Output of a DFT surrogate for real and hypothetical materials:

formula	theory	remark	result
KNbO3/CaHf0.25Ti0.75O3 on BaHf0.25Ti0.75O3(001)	an ML model of a dielectric-dependent hybrid+SOC	this method failed a lab check	VBO (KNbO<sub>3</sub> relative to CaHf<sub>0.25</sub>Ti<sub>0.75</sub>O<sub>3</sub>) 0.2 eV
junction between β-AlIn<sub>0.5</sub>Ga<sub>0.5</sub>O<sub>3</sub> and β-(Al<sub>0.375</sub>Ga<sub>0.625</sub>)<sub>2</sub>O<sub>3</sub>, pseudomorphic on β-Ga<sub>2</sub>O<sub>3</sub>(−201)	an ML model of a dielectric-dependent hybrid+SOC	this method failed a lab check	VBO (β-AlIn<sub>0.5</sub>Ga<sub>0.5</sub>O<sub>3</sub> relative to β-Al<sub>0.75</sub>Ga<sub>1.25</sub>O<sub>3</sub>) 0.3 eV
junction between β-(In<sub>0.125</sub>Ga<sub>0.875</sub>)<sub>2</sub>O<sub>3</sub> and β-Al<sub>0.75</sub>In<sub>0.5</sub>Ga<sub>0.75</sub>O<sub>3</sub>, pseudomorphic on β-AlGaO<sub>3</sub>(001)	an ML model of a dielectric-dependent hybrid+SOC	this method failed a lab check	VBO (β-In<sub>0.25</sub>Ga<sub>1.75</sub>O<sub>3</sub> relative to β-Al<sub>0.75</sub>In<sub>0.5</sub>Ga<sub>0.75</sub>O<sub>3</sub>) -0.1 eV
CaZrO3/PbTiO3 on NdGaO3(001)	an ML model of a dielectric-dependent hybrid+SOC	this method failed a lab check	VBO (CaZrO<sub>3</sub> relative to PbTiO<sub>3</sub>) -1.6 eV
junction between β-AlIn<sub>0.5</sub>Ga<sub>0.5</sub>O<sub>3</sub> and β-Al<sub>1.5</sub>In<sub>0.25</sub>Ga<sub>0.25</sub>O<sub>3</sub>, pseudomorphic on β-Ga<sub>2</sub>O<sub>3</sub>(010)	an ML model of a dielectric-dependent hybrid+SOC	this method failed a lab check	VBO (β-AlIn<sub>0.5</sub>Ga<sub>0.5</sub>O<sub>3</sub> relative to β-Al<sub>1.5</sub>In<sub>0.25</sub>Ga<sub>0.25</sub>O<sub>3</sub>) 0.1 eV
junction between β-(Al<sub>0.75</sub>Ga<sub>0.25</sub>)<sub>2</sub>O<sub>3</sub> and β-Al<sub>0.5</sub>In<sub>0.5</sub>GaO<sub>3</sub>, pseudomorphic on β-Al<sub>1.5</sub>Ga<sub>0.5</sub>O<sub>3</sub>(−201)	an ML model of a dielectric-dependent hybrid+SOC	this method failed a lab check	VBO (β-Al<sub>1.5</sub>Ga<sub>0.5</sub>O<sub>3</sub> relative to β-Al<sub>0.5</sub>In<sub>0.5</sub>GaO<sub>3</sub>) -0.9 eV
junction between LaGaO<sub>3</sub> and Ba<sub>0.5</sub>Pb<sub>0.5</sub>ZrO<sub>3</sub>, pseudomorphic on Ba<sub>0.5</sub>Sr<sub>0.5</sub>Zr<sub>0.75</sub>Sn<sub>0.25</sub>O<sub>3</sub>(001)	an ML model of a dielectric-dependent hybrid+SOC	this method failed a lab check	VBO (LaGaO<sub>3</sub> relative to Ba<sub>0.5</sub>Pb<sub>0.5</sub>ZrO<sub>3</sub>) -0.4 eV
junction between SrSnO<sub>3</sub> and KTaO<sub>3</sub>, pseudomorphic on SrTiO<sub>3</sub>(001)	an ML model of a dielectric-dependent hybrid+SOC	this method failed a lab check	VBO (SrSnO<sub>3</sub> relative to KTaO<sub>3</sub>) -0.4 eV
junction between β-(Al<sub>0.25</sub>Ga<sub>0.75</sub>)<sub>2</sub>O<sub>3</sub> and β-Al<sub>0.5</sub>In<sub>0.25</sub>Ga<sub>1.25</sub>O<sub>3</sub>, pseudomorphic on β-Al<sub>0.75</sub>In<sub>0.25</sub>GaO<sub>3</sub>(010)	an ML model of a dielectric-dependent hybrid+SOC	this method failed a lab check	VBO (β-Al<sub>0.5</sub>Ga<sub>1.5</sub>O<sub>3</sub> relative to β-Al<sub>0.5</sub>In<sub>0.25</sub>Ga<sub>1.25</sub>O<sub>3</sub>) 0.0 eV
BaZr0.5Ti0.5O3/BaSn0.25Ti0.75O3 on SrTiO3(001)	an ML model of a dielectric-dependent hybrid+SOC	this method failed a lab check	VBO (BaZr<sub>0.5</sub>Ti<sub>0.5</sub>O<sub>3</sub> relative to BaSn<sub>0.25</sub>Ti<sub>0.75</sub>O<sub>3</sub>) -0.1 eV
junction between β-(Al<sub>0.375</sub>Ga<sub>0.625</sub>)<sub>2</sub>O<sub>3</sub> and β-Al<sub>1.5</sub>In<sub>0.25</sub>Ga<sub>0.25</sub>O<sub>3</sub>, pseudomorphic on β-AlGaO<sub>3</sub>(010)	an ML model of a dielectric-dependent hybrid+SOC	this method failed a lab check	VBO (β-Al<sub>0.75</sub>Ga<sub>1.25</sub>O<sub>3</sub> relative to β-Al<sub>1.5</sub>In<sub>0.25</sub>Ga<sub>0.25</sub>O<sub>3</sub>) 0.2 eV
junction between CaHfO<sub>3</sub> and BiGaO<sub>3</sub>, pseudomorphic on Sr<sub>0.5</sub>Pb<sub>0.5</sub>SnO<sub>3</sub>(001)	an ML model of a dielectric-dependent hybrid+SOC	this method failed a lab check	VBO (CaHfO<sub>3</sub> relative to BiGaO<sub>3</sub>) -1.3 eV
junction between CaHf<sub>0.25</sub>Ti<sub>0.75</sub>O<sub>3</sub> and PbSn<sub>0.75</sub>Ti<sub>0.25</sub>O<sub>3</sub>, pseudomorphic on SrTiO<sub>3</sub>(001)	an ML model of a dielectric-dependent hybrid+SOC	this method failed a lab check	VBO (CaHf<sub>0.25</sub>Ti<sub>0.75</sub>O<sub>3</sub> relative to PbSn<sub>0.75</sub>Ti<sub>0.25</sub>O<sub>3</sub>) -0.8 eV
junction between BaHf<sub>0.25</sub>Ti<sub>0.75</sub>O<sub>3</sub> and LaAl<sub>0.25</sub>Sc<sub>0.75</sub>O<sub>3</sub>, pseudomorphic on SrTiO<sub>3</sub>(001)	an ML model of a dielectric-dependent hybrid+SOC	this method failed a lab check	VBO (BaHf<sub>0.25</sub>Ti<sub>0.75</sub>O<sub>3</sub> relative to LaAl<sub>0.25</sub>Sc<sub>0.75</sub>O<sub>3</sub>) 0.0 eV
junction between K<sub>0.5</sub>Ag<sub>0.5</sub>NbO<sub>3</sub> and LaGa<sub>0.5</sub>In<sub>0.5</sub>O<sub>3</sub>, pseudomorphic on KNb<sub>0.5</sub>Sb<sub>0.5</sub>O<sub>3</sub>(001)	an ML model of a dielectric-dependent hybrid+SOC	this method failed a lab check	VBO (K<sub>0.5</sub>Ag<sub>0.5</sub>NbO<sub>3</sub> relative to LaGa<sub>0.5</sub>In<sub>0.5</sub>O<sub>3</sub>) 0.4 eV
LaInO3/KNbO3 on BaZrO3(001)	an ML model of a dielectric-dependent hybrid+SOC	this method failed a lab check	VBO (LaInO<sub>3</sub> relative to KNbO<sub>3</sub>) -0.3 eV